According to ML-r²SCAN, TiNi$_3$Au$_2$ [#65] has a worst-axis ρ$_{0λ}$ of 23.3 ×10⁻¹⁶ Ω m².
At the ML-r²SCAN level, Sc$_4$SnO$_2$In [#187] shows a worst-axis ρ$_{0λ}$ of 52 ×10⁻¹⁶ Ω m².
At the ML-r²SCAN level, YNi$_5$Sb$_3$ [#63] shows a worst-axis ρ$_{0λ}$ of 27.9 ×10⁻¹⁶ Ω m².
According to ML-r²SCAN, SmMn$_6$Sc$_6$ [#191] has a worst-axis ρ$_{0λ}$ of 53 ×10⁻¹⁶ Ω m².